Estimated by a model fitted to DFT

| Compound | Functional | Remark | Result |
|---|---|---|---|
| Pn-3m SiC2N4(110) on F-43m InSb(110) | surrogate r2SCAN+rVV10 | - | work of separation per unit area 0.38 J/m² |
| W(100) (Im-3m) on top of PbS(100) (Fm-3m) | surrogate r2SCAN+rVV10 | this method failed a lab check: work of separation | work of separation per unit area 2.7 J/m² |
| Cd(0001)–4H-type SiC(10−10) interface | surrogate r2SCAN+rVV10 | this method failed its lab check | interface separation energy 1.75 J/m² |
| Nb3Sn(111) (Pm-3n) on top of TiTc(110) (Pm-3m) | surrogate r2SCAN+rVV10 | - | work of separation per unit area 4.11 J/m² |
| CaAg(001) (Cmcm) on top of In(101) (I4/mmm) | surrogate r2SCAN+rVV10 | - | work of separation per unit area 1.56 J/m² |
| LaPb3(111) (Pm-3m) on top of TaN(10-10) (P-6m2) | surrogate r2SCAN+rVV10 | - | work of separation per unit area 1.2 J/m² |
| LaS(100) (Fm-3m) on top of Ta2C(01-11) (P-3m1) | surrogate r2SCAN+rVV10 | - | work of separation per unit area 1.75 J/m² |
| YIr2(111) (Fd-3m) on top of V3B2(110) (P4/mbm) | surrogate r2SCAN+rVV10 | - | work of separation per unit area 4.17 J/m² |